ML-r2SCAN meta-GGA predicts that KAsSe₂ (space group #9) has a predicted bandgap of 1.70 eV.